Calculated results with some random noise added

Crystal & Symmetry & Case & Functional & Remark & Result \\
\hline
HfO2 & Pca21 & Mg at a Hf site next to Ti on the Hf site & approximate HSE06 & - & ε(-2/-3) above the valence band maximum 4.53 eV \\
α-Al2O3 & - & nearest-neighbor pair of La on the Al site and C at an Al site & approximate HSE06 & C_Al–La_Al(+3) may not be converged; the host may rearrange around C_Al–La_Al(+3) & thermodynamic +3/+2 level above the valence band -0.14 eV \\
Hf0.5Zr0.5O2 in hafnia's polar orthorhombic form, with Hf and Zr in alternate (001) planes & - & W on the Hf site paired with Y in place of one Hf atom & approximate HSE06 & - & energy of the +1/0 transition above the valence band top 3.45 eV \\
beta-Ga2O3 & - & one C atom in place of a host O atom and an extra Ga atom between lattice sites side by side & approximate HSE06 & C_O–Ga_i(+7) may not be converged; C_O–Ga_i(+6) may not be converged & E(+7/+6) − E_VBM 1.51 eV \\
alpha-GaN & - & Cd_Ga-Mn_Ga complex & approximate HSE06 & - & thermodynamic charge transition level (-1/-2) from the valence band 2.35 eV \\
bixbyite In2O3 & - & O at an interstitial site with the O_i defect as its nearest neighbour & approximate HSE06 & - & 0/-2 charge-state transition energy above the VBM 2.56 eV \\
zinc-blende CdTe & - & vacancy on the Cd sublattice as a nearest neighbour of the Ag-on-Cd substitution & approximate HSE06 & Ag_Cd–v_Cd can rearrange into a lower defect & thermodynamic charge transition level (0/-1) from the valence band 0.09 eV \\
wurtzite ZnO & - & N-on-O substitution adjacent to Na substituting for Zn & approximate HSE06 & - & thermodynamic +2/-1 level above the valence band 1.05 eV \\
wurtzite AlN & - & O substituting for N paired with Zr in place of one Al atom & approximate HSE06 & - & +2/+1 level, VBM-referenced 3.93 eV \\
rutile SnO2 & - & Zn on Sn's site & approximate HSE06 & the host may rearrange around Zn_Sn(+2) & ε(+2/+1) above the valence band maximum 0.3 eV \\
MgO & Fm-3m & Ti substituting for Mg beside F in place of one O atom & approximate HSE06 & - & +1/0 ionization level above the VBM 6.37 eV \\
monoclinic ZrO2 & - & Ca on Zr's site next to Cl on O's site & approximate HSE06 & the host may rearrange around Ca_Zr–Cl_O(+3); Ca_Zr–Cl_O(+3) may not be converged; the host may rearrange around Ca_Zr–Cl_O(+2); a lower state of Ca_Zr–Cl_O(+2) may be missing & transition level above valence band (+3/+2) 0.1 eV \\
cubic diamond (C) & - & beryllium atom occupying a carbon site next to a vacant carbon site & approximate HSE06 & Be_C–v_C(-3) may not be converged & ε(-2/-3) − E_V 5 eV \\
zinc-blende AlAs & - & complex of a Be atom occupying an Al site and a missing As atom & approximate HSE06 & the host may rearrange around Be_Al–v_As(-2) & transition level above valence band (-1/-2) 2.25 eV \\
β-SiC & - & B_C substitutional defect as a nearest neighbour of a single C vacancy & approximate HSE06 & - & transition level above valence band (0/-1) 1.9 eV \\
beta-Si3N4 & - & nearest-neighbour pair of a single Hf atom replacing Si and the Si-on-N substitution & approximate HSE06 & - & 0/-1 level relative to the VBM 3.2 eV \\